Surrogate-model predictions (not calculations)

CaY2SnS3O3 (space group R3m) by ML-r2SCAN+U and HSE06 → largest squared electromechanical coupling factor for thickness-shear vibration 3.9 %
Im-3m K(110) on Fm-3m RbI(100) by ML-r2SCAN+rVV10 → interface dipole potential step ΔV 0.68 eV